Surrogate-model predictions

At the ML-HSE06 level, the Cu_i-Mn_i complex in m-HfO2 shows a binding energy of the complex (> 0 is attractive) for neutral pair from neutral constituents of 1.47 eV. At the estimated HSE06 level, Ti on Zr's site next to interstitial Ni in monoclinic ZrO2 (P21/c) (remark: shallow levels aren't counted) shows a transition level ε(+/0) measured down from the CBM of 2.11 eV. According to ML-predicted r2SCAN, migration of the S_F–V_F pair in orthorhombic YF3 (Pnma, #62) (neutral) has a migration barrier of 1.13 eV. According to ML-predicted HSE06, the In_Ge-Re_Ge complex in Ge (remark: shallow levels aren't counted) has a transition level ε(+/0) measured from the VBM of 0.52 eV. At the ML-HSE06 level, La on Sn's site next to interstitial H in alpha-SnO (P4/nmm) shows a binding energy of the complex (> 0 is attractive) for neutral pair from neutral constituents of 1.06 eV. At the estimated HSE06 level, the Sc_Al-Fe_i complex in alpha-Al2O3 (remark: shallow levels aren't counted) shows a transition level ε(2+/+) measured from the VBM of 3.07 eV. According to ML-HSE06, the Se_O-Zr_Si complex in α-quartz SiO2 has a binding energy of the complex (> 0 is attractive) for Se_O^0 + Zr_Si^0 -> (Se_O–Zr_Si)^0 of 0.14 eV. At the estimated HSE06 level, interstitial Fe next to interstitial Fe in wurtzite ZnO (P63mc) shows a binding energy of the complex (> 0 is attractive) for Fe_i^2+ + Fe_i^2+ -> (Fe_i–Fe_i)^4+ of -1.24 eV. At the ML-estimated HSE06 level, Ga on Y's site next to interstitial Cl in cubic Y2O3 (Ia-3) (remark: shallow levels aren't counted) shows a transition level ε(0/−) measured from the VBM of 2.77 eV. At the ML-estimated HSE06 level, the F_Si-N_i complex in Si shows a binding energy of the complex (> 0 is attractive) for F_Si^0 + N_i^0 -> (F_Si–N_i)^0 of 2.89 eV. At the ML-estimated HSE06 level, the Ca_Ge-Be_i complex in rutile GeO2 shows a binding energy of the complex (> 0 is attractive) for Ca_Ge^0 + Be_i^2+ -> (Ca_Ge–Be_i)^2+ of 0.83 eV. According to ML-r2SCAN, migration of the Mn_Si–V_Si pair in C54 TiSi2 (Fddd, #70) has a migration barrier of 1.19 eV. At the ML-HSE06 level, the C_Si-Re_Si complex in β-Si3N4 (P6_3/m, #176) (remark: shallow levels aren't counted) shows a transition level ε(0/−) measured from the VBM of 3.61 eV. According to ML-HSE06, F on S's site next to a vacancy of S in 2H-WS2 (P63/mmc) has a binding energy of the complex (> 0 is attractive) for F_S^0 + V_S^- -> (F_S–V_S)^- of 0.29 eV. At the surrogate HSE06 level, the Cl_N-H_i complex in GaN shows a binding energy of the complex (> 0 is attractive) for neutral pair from neutral constituents of 2.13 eV. According to surrogate HSE06, Se on S's site next to interstitial Co in 2H-MoS2 (P63/mmc) (remark: shallow levels aren't counted) has a transition level ε(+/0) measured from the VBM of 1.23 eV.